Formula  Space group  System  Theory  Remark  Result
K2UO4  I4/mmm  -  ML-hybrid DFT (HSE06)  -  high-frequency relative permittivity 3.24
ZnBeTe2  Pmn21  (120) surface, from the bulk band edges  ML-r²SCAN+rVV10  -  valence band maximum below the vacuum level 5.21 eV
Zr2O(VO4)2  Cmce  -  ML-hybrid DFT (HSE06)  -  high-frequency relative permittivity 4.05
Cd3BeSe4  I-42m  (102) facet  ML-r²SCAN+rVV10  -  valence band maximum below the vacuum level 6.06 eV
Li3AuAl4Te8  P-4  -  ML-DFT (r2SCAN)  -  electron band mass 0.35 m0
MgCd2Te3  Cc  -  ML-r²SCAN+rVV10  -  bulk elastic modulus 41.2 GPa
SrRh2Ge10  Cmcm  (021) facet  ML-DFT (r2SCAN)  -  γ_surf 0.84 J/m²
Mn3Sn2PdO12  Cmcm  (151) facet  ML-r²SCAN+U  -  γ_surf 1.34 J/m²
CrFeAs  P4/nmm  (110) facet  ML-DFT (r2SCAN)  -  vacuum work function 4.18 eV
ZnSe(110) deposited on YSi(010)  -  -  ML-r²SCAN+rVV10  this method failed a lab check  separation work 1.37 J/m²
Y2Ti2O5S2  I4/mmm  -  ML-r²SCANh  without LO-TO splitting  highest phonon wavenumber at q = 0 (without LO–TO splitting) 902 cm⁻¹
Rb3AgBi2Rh  R-3  -  ML-r²SCAN+rVV10  -  estimated electronic band gap 0.28 eV